Machine-learning estimates, not calculations

surrogate HSE06 hybrid DFT gives the (Fe_Al–N_O) defect complex in alpha-alumina in R-3c a binding energy ((Fe_Al–N_O)⁻³ from Fe_Al⁻² + N_O⁻¹, positive if bound) of -1.04 eV.
surrogate HSE06 hybrid DFT predicts that the (C_Hf–Lu_Hf) defect complex in monoclinic hafnium oxide in P2₁/c (remark: shallow levels aren't counted) has a transition level ε(-1/0) measured from the VBM of 1.09 eV.